Output of a DFT surrogate for possibly hypothetical materials (not first-principles results):

| formula | method | potential step due to the interface dipole [eV] |
|---|---|---|
| Bi4O7(010)/Te4O9(0001) | ML-r2SCAN+rVV10 | -0.57 |
| Mo2N(101)/SrCaSi(001) | ML-r2SCAN+rVV10 | 1.47 |
| body-centered cubic W(110)/hexagonal CdSe(10-10) | ML-r2SCAN+rVV10 | 0.41 |
| CoAl(100)/Sr2B2O5(001) | ML-r2SCAN+rVV10 | 2.51 |
| In2Se3(10-10)/ZnAl2O4(100), coincidence cell 2 | ML-r2SCAN+rVV10 | -0.77 |
| Co2FeGa(100)/monoclinic HfO2(10-1) | ML-r2SCAN+rVV10 | 0.31 |
| Pm-3m VTc(111) on P63mc AlN(11-20) | ML-r2SCAN+rVV10 | 0.28 |
| Fm-3m Ni(111) on I4/m Ga2Te5(121), fit 2 | ML-r2SCAN+rVV10 | 0.08 |